Surrogate-model predictions

Crystal	Method	Remark	Result
Pm-3m SrTl(100) on R-3m MoB2(10-14)	ML-predicted r²SCAN+rVV10	-	ideal work of separation (W_sep) 2.12 J/m^2
hexagonal Ti2AlC(0001)/α-Pt2Si(112)	ML-predicted r²SCAN+rVV10	-	ideal work of separation (W_sep) 4.59 J/m^2
antiperovskite K3AuO(100)/tetragonal Zr3GeO8(001)	ML-predicted r²SCAN+rVV10	-	ideal work of separation (W_sep) 0.65 J/m^2
hexagonal Ni3N(0001)/cubic SrPd2(111)	ML-predicted r²SCAN+rVV10	-	ideal work of separation (W_sep) 2.48 J/m^2
tetragonal Ti5Se4(100)/cubic Rb2SnCl6(111)	ML-predicted r²SCAN+rVV10	this method failed a lab check: work of separation	ideal work of separation (W_sep) 0.48 J/m^2
Au(001) coating on fluorite-structured BaF2(111)	ML-predicted r²SCAN+rVV10	this method failed a lab check: a work of adhesion's change between two substrates	separation work 0.49 J/m^2
orthorhombic CaTiO3(010)/cubic KTaO3(110)	ML-predicted r²SCAN+rVV10	-	ideal work of separation (W_sep) 0.78 J/m^2
orthorhombic SiS2(100)/tetragonal NiF2(101)	ML-predicted r²SCAN+rVV10	-	ideal work of separation (W_sep) 0.26 J/m^2
L12 Ni3Si(111)/trigonal PtS2(0001)	ML-predicted r²SCAN+rVV10	this method failed a lab check: work of separation	ideal work of separation (W_sep) 1.29 J/m^2
rhombohedral BiAlO3(11-20)/rhombohedral CaCN2(01-12)	ML-predicted r²SCAN+rVV10	-	ideal work of separation (W_sep) 1.36 J/m^2
R-3c AlF3(10-14) on Fm-3m NaCl(110)	ML-predicted r²SCAN+rVV10	-	ideal work of separation (W_sep) 0.74 J/m^2
L12 ScRh3(111)/rhombohedral MgPdF6(01-12)	ML-predicted r²SCAN+rVV10	this method failed a lab check: work of separation	ideal work of separation (W_sep) 3.59 J/m^2